Estimated by a model fitted to DFT

ML-r²SCAN+rVV10 predicts that P63/mmc Re(0001) on I4/mcm Ni2B(101) has an interface separation energy of 5.15 J m-2.
ML-r²SCAN+rVV10 gives the Cu(001)/scheelite-structured HfGeO₄(001) interface (remark: this method failed a lab check: a work of adhesion's change between two substrates) a work of interfacial separation per unit area of 1.05 J m-2.
ML-r²SCAN+rVV10 predicts that Nb₃B₄(001) deposited on cubic SrZrO₃(110) (remark: this method failed a lab check: work of separation) has an interface separation energy of 2.37 J m-2.
ML-r²SCAN+rVV10 gives SrSi₆N₈(010) deposited on Sr₂Si(010) an interface separation energy of 1.71 J m-2.
ML-r²SCAN+rVV10 gives CdF₂(110) deposited on Y₃TaO₇(100) an interface separation energy of 1.58 J m-2.
ML-r²SCAN+rVV10 gives tetragonal BaTiO₃(110) deposited on YNiBi(110) an interface separation energy of 1.61 J m-2.
ML-r²SCAN+rVV10 gives Fm-3m KI(100) on Fm-3m PbTe(110) an interface separation energy of 0.27 J m-2.
ML-r²SCAN+rVV10 predicts that RhSi(111) deposited on Pd₅B₂(100) has an interface separation energy of 3.3 J m-2.